Estimated by a model fitted to DFT

ferroelectric orthorhombic HfO2, As on Hf's site next to C on O's site; ML-estimated HSE06; binding energy (positive if they attract) (between neutral defects): 2.91 eV
wurtzite GaN, S substituting for N directly beside the W_Ga substitutional defect; ML-estimated HSE06; neutral binding energy: 0.49 eV